None of the values below was calculated or measured; each is a machine-learned estimate of what the named method would yield. Some random noise has been added.

In ML-estimated HSE06 hybrid DFT, the capture energy (drop in energy on adding one neutral interstitial to the neutral cluster) associated with a monovacancy with four P substituted in its first shell in diamond-cubic Ge (Fd-3m) with an extra Pt atom between lattice sites attached is 4.0 eV.
The ML-estimated HSE06 hybrid DFT total binding energy (neutral cluster relative to all its separate neutral parts, positive if bound) for a complex of one vacancy and one Be and one Al on adjoining lattice sites in diamond cubic silicon (Fd-3m) is 2.96 eV.
ML-estimated r2SCAN+rVV10 puts the work of separation for Pb(111) on NaCl(110) with 1.8e14 H atoms per square centimetre trapped beneath the film (remark: this method failed a lab check: a work of adhesion's change between two substrates) at 0.26 J/m^2.
Result for the yttrium–chlorine complex (Y$_{Zn}$–Cl$_{Te}$) in ZnTe, ML-estimated HSE06 hybrid DFT level, binding energy (neutral defects, positive means attraction): about 0.78 eV.
ML-estimated HSE06 hybrid DFT predicts the full dissociation energy (cost of separating the cluster into a vacancy and individual dopants, all neutral) for a vacancy decorated with two Mg and two N on adjacent substitutional sites in silicon-I to be about 7.5 eV.
The ML-estimated HSE06 hybrid DFT functional places the binding energy of the complex (isolated defects minus complex) for neutral defects for a complex of a sulfur dopant on an oxygen site and an interstitial scandium atom in rutile SnO2 at 0.23 eV.
Density functional theory with ML-estimated r2SCAN meta-GGA puts the minimum segregation energy (interface minus semiconductor interior, at the most favourable site) for a single S interstitial where Lu meets Si(111) (remark: an idealized interface) at -3.36 eV.
Q: What is the ML-estimated r2SCAN meta-GGA minimum segregation energy (interface minus semiconductor interior, at the most favourable site) for Ti3Pt5 on Si(110) with an extra Hf atom between lattice sites at the interface (remark: an idealized interface)? A: -3.4 eV.
